# Machine-learning estimates for known or invented materials (not first-principles results)

The (001) surface of NiGa2O4 [Imma] was studied in ML-r²SCAN, where its valence band maximum below the vacuum level equals 7.96 eV.
The (210) surface plane of ordered Hg0.5Zn0.5Te [Pna2_1, #33] was studied in ML-r2SCAN+rVV10, where its valence band maximum below the vacuum level equals 5.28 eV.
Within ML-r2SCAN+rVV10, the (110) surface plane of La(HCO2)(SO4)·H2O [P4_1, #76] is found to have a valence band maximum below the vacuum level of 7.23 eV.
Within ML-r2SCAN+rVV10, the (210) surface plane of C3H2K2O5 [P2_1/c, #14] is found to have a valence band maximum below the vacuum level of 5.47 eV.
Within ML-r²SCAN, the (101) surface plane of CsIn3O5 [P2/m, #10] is found to have a valence band maximum below the vacuum level of 4.73 eV.
Within ML-r²SCAN, the (001) surface plane of Tl2ZrO3 [P2_1/m, #11] is found to have a valence band maximum below the vacuum level of 4.80 eV.
The (10-2) surface plane of IrSnCl5 [P2_1/c, #14] was studied in ML-r²SCAN, where its valence band maximum below the vacuum level equals 6.70 eV.
The (02-27) surface of Sr3Gd4O9 [R32] was studied in ML-r²SCAN, where its valence band maximum below the vacuum level equals 4.02 eV.
The (010) surface plane of RbSr2AsI2 [C2/m, #12] was studied in ML-r2SCAN+rVV10, where its valence band maximum below the vacuum level equals 3.41 eV.
Within ML-r2SCAN+rVV10, the (001) surface of Mg4ZnCd7Se8S4 [P4nc] is found to have a valence band maximum below the vacuum level of 6.01 eV.
The (111) surface of K2S [Fm-3m] was studied in ML-r²SCAN, where its valence band maximum below the vacuum level equals 3.35 eV.
Within ML-r²SCAN, the (112) surface of Rb4EuNbB4O12 [P4/nmm] is found to have a valence band maximum below the vacuum level of 4.21 eV.